Machine-learning estimates, not calculations

Pm-3n Mo3Ga (111)/Pnma strontium yttrium oxide (100) stack by surrogate r2SCAN+rVV10 (remark: this method failed a lab check: work of separation) → work per unit area to separate the interface into two free surfaces 1.67 J/m²